Calculated results with some random noise added

monoclinic hafnia, nearest-neighbor V$_{\mathrm{Hf}}$–Nb$_{\mathrm{Hf}}$ pair by approximate DFT-HSE06 (remark: the host may rearrange around Nb_Hf–v_Hf(+1); Nb_Hf–v_Hf can rearrange into a lower defect; v_Hf(+1) can rearrange into a lower defect; the host may rearrange around v_Hf(+1); a lower state of v_Hf(+1) may be missing) → binding energy (positive if they attract) (Fermi level at the host's own trapped hole's level) -0.54 eV
corundum aluminum oxide, diffusion of interstitial Si, q=0 by approximate DFT-HSE06 → migration barrier (within the (0 0 1) plane) 2.09 eV
4H-silicon carbide, F interstitial neighboring vanadium incorporated on the Si sublattice by approximate DFT-HSE06 → transition level above valence band (+1/0) 1.03 eV
ordered Hf$_{0.5}$Zr$_{0.5}$O$_{2}$ (Pc, No. 7), nearest-neighbor Ti$_{\mathrm{Hf}}$–C$_{\mathrm{O}}$ pair, long-range-ordered alloy by approximate DFT-HSE06 (remark: some electrons of C_O–Ti_Hf(-3) may be the host's own) → transition level below conduction band (-2/-3) 0.59 eV
wurtzite gallium nitride, nearest-neighbor P$_{\mathrm{N}}$–Mg$_{\mathrm{Ga}}$ pair by approximate DFT-HSE06 (remark: Mg_Ga–P_N can rearrange into a lower defect) → binding energy (positive if they attract) (Mg_Ga(-1) + P_N(0) → Mg_Ga–P_N(-1)) -0.09 eV
2H-aluminum nitride, nearest-neighbor Si$_{\mathrm{Al}}$–Hf$_{\mathrm{Al}}$ pair by approximate DFT-HSE06 (remark: the host may rearrange around Hf_Al–Si_Al(-2)) → binding energy (positive if they attract) (Fermi level at the conduction band's bottom) 1.45 eV
zircon-type ZrSiO$_{4}$, diffusion of interstitial Ge, q=+4 by approximate DFT-HSE06 (remark: r2SCAN's barrier changed by +0.51 eV from the smaller supercell to the larger, so it may not be converged in the cell's size) → migration barrier (along [0 0 1]) 1.84 eV
hexagonal lanthana, diffusion of interstitial S, q=+2 by approximate DFT-HSE06 → migration barrier (within the (0 0 1) plane) 1.25 eV
zinc-blende gallium arsenide (F-43m, No. 216), nearest-neighbor Si$_{\mathrm{Ga}}$–Si$_{\mathrm{Ga}}$ pair by approximate DFT-HSE06 (remark: at or just beyond a band edge in HSE06) → transition level above valence band (+2/+1) 1.91 eV
cubic zinc selenide, nearest-neighbor V$_{\mathrm{Zn}}$–N$_{\mathrm{Se}}$ pair by approximate DFT-HSE06 (remark: the host may rearrange around N_Se–v_Zn(+1); N_Se–v_Zn can rearrange into a lower defect) → transition level above valence band (+1/-2) 0.98 eV
diamond (carbon), nearest-neighbor S$_{\mathrm{C}}$–N$_{\mathrm{C}}$ pair by approximate DFT-HSE06 → transition level above valence band (+2/+1) 0.79 eV
anatase TiO2 (I41/amd), N on O's site next to Y on Ti's site by approximate DFT-HSE06 → binding energy (positive if they attract) (N_O(+2) + Y_Ti(-1) → N_O–Y_Ti(+1)) 0.55 eV
α-quartz SiO2 (P3221), Mg on Si's site next to interstitial H by approximate DFT-HSE06 (remark: the host may rearrange around Mg_Si(0)) → binding energy (positive if they attract) (between neutral defects) 5.92 eV
2H-WS2 (P63/mmc), C on S's site next to C on S's site by approximate DFT-HSE06 → binding energy (positive if they attract) (C_S(-1) + C_S(-1) → C_S–C_S(-2)) 0.51 eV
cubic yttria (Ia-3, No. 206), nearest-neighbor H$_{\mathrm{i}}$–Si$_{\mathrm{Y}}$ pair by approximate DFT-HSE06 → binding energy (positive if they attract) (Si_Y(+1) + H_i(-1) → Si_Y–H_i(0)) 0.26 eV
GaSb (F-43m), P migration by the interstitial mechanism, zinc-blende, charge +1 by approximate DFT-r2SCAN → migration barrier (in all three dimensions) 0.3 eV
MoS2 (P63/mmc), Zr migration by the interstitial mechanism, bulk 2H, charge 0 by approximate DFT-r2SCAN (remark: In r2SCAN a form with the displaced host atom further from the guest, or the host further rearranged, lies up to 0.3 eV below the lowest compact form) → migration barrier (within the (0 0 1) plane) 0.75 eV
diamond-cubic germanium, diffusion of interstitial vanadium, q=+2, unpaired electrons: 3 by approximate DFT-HSE06 → migration barrier (in all three dimensions) 0.94 eV
β-gallium(III) oxide (C2/m, No. 12), nearest-neighbor Fe$_{\mathrm{Ga}}$–Be$_{\mathrm{Ga}}$ pair by approximate DFT-HSE06 → transition level above valence band (0/-1) 1.55 eV
zinc-blende CdTe (F-43m), As on Te's site next to As on Te's site by approximate DFT-HSE06 (remark: the host may rearrange around As_Te(+1)) → binding energy (positive if they attract) (As_Te(+1) + As_Te(+1) → As_Te–As_Te(+2)) 1.04 eV
zinc-blende boron arsenide, diffusion of interstitial Mn, q=0, unpaired electrons: 3 by approximate DFT-r2SCAN → migration barrier (in all three dimensions) 2.1 eV
zinc-blende Si$_{0.5}$Ge$_{0.5}$ (F-43m, No. 216), nearest-neighbor V$_{\mathrm{Si}}$–C$_{\mathrm{Si}}$ pair, long-range-ordered alloy by approximate DFT-HSE06 (remark: C_Si–v_Si(0) can rearrange into a lower defect; C_Si–v_Si can rearrange into a lower defect; C_Si(0) can rearrange into a lower defect) → binding energy (positive if they attract) (between neutral defects) 0.26 eV
zinc-blende ZnTe, vacancy-mediated Be diffusion on the Zn sublattice, q=-2 by approximate DFT-HSE06 → migration barrier (in all three dimensions) 1.64 eV
rhombohedral yttrium oxyfluoride, vacancy-mediated Mg diffusion on the Y sublattice, q=-4 by approximate DFT-HSE06 (remark: 1 of the search's elastic bands or relaxations gave no result, which could hide a lower path; The guest and the vacancy have formal charges of one sign, so they may repel, and be kept together only by the definition) → migration barrier (within the (0 0 1) plane) 2.62 eV